Machine-learning estimates for possibly hypothetical materials (not simulated directly):

Task: estimate the ML-DFT (r2SCAN) result for Nb3Co3Sn (space group Cmcm).
Answer: hydrostatic bulk modulus 173 GPa

Task: estimate the ML-DFT (r2SCAN) result for B6 Ta1 Ti2 V2 (space group Cmmm).
Answer: hydrostatic bulk modulus 263 GPa

Q: What does ML-DFT (r2SCAN) give for Co1 Cu1 Hf2 (space group Amm2)?
A: The hydrostatic bulk modulus is 140 GPa.

Q: What does ML-DFT (r2SCAN) give for Y3Sr3Cr4 (space group I4/mmm)?
A: The hydrostatic bulk modulus is 31 GPa.

Q: What does ML-DFT (r2SCAN) give for ordered Ga$_{0.5}$Al$_{0.5}$Au (space group P6$_3$/mmc)?
A: The hydrostatic bulk modulus is 119 GPa.

Q: What does ML-DFT (r2SCAN) give for Al6 La6 Mg7 Pd4 (space group P4/nmm)?
A: The hydrostatic bulk modulus is 59 GPa.

Task: estimate the ML-r2SCAN+rVV10 result for Se1 Zr2 (space group P4/nmm).
Answer: hydrostatic bulk modulus 69 GPa

Task: estimate the ML-DFT (r2SCAN) result for Ge4 La12 Ru1 Sc3 (space group Pm).
Answer: hydrostatic bulk modulus 44 GPa

Task: estimate the ML-DFT (r2SCAN) result for SrInF6 (space group P-1).
Answer: hydrostatic bulk modulus 43 GPa

Q: What does ML-DFT (r2SCAN) give for Ta1 Te1 (space group Fm-3m)?
A: The hydrostatic bulk modulus is 80 GPa.

Task: estimate the ML-r2SCAN+rVV10 result for La4 P1 Sb2 Sn1 (space group P2/m).
Answer: hydrostatic bulk modulus 58 GPa

Q: What does ML-DFT (r2SCAN) give for GdBi3O6 (space group Ia-3)?
A: The hydrostatic bulk modulus is 68 GPa.

Task: estimate the ML-DFT (r2SCAN) result for Au2 Rh15 Sn18 Zn4 (space group P-31m).
Answer: hydrostatic bulk modulus 129 GPa

Task: estimate the ML-DFT (r2SCAN) result for Ag1 Rh1 Ti4 (space group P4/mmm).
Answer: hydrostatic bulk modulus 143 GPa

Task: estimate the ML-DFT (r2SCAN) result for Ca1 Hf2 Mg1 Zr2 (space group P4/mmm).
Answer: hydrostatic bulk modulus 56 GPa

Q: What does ML-r2SCAN+rVV10 give for Be4Ga2Cu2SiTe4Se6 (space group P21/c)?
A: The hydrostatic bulk modulus is 54 GPa.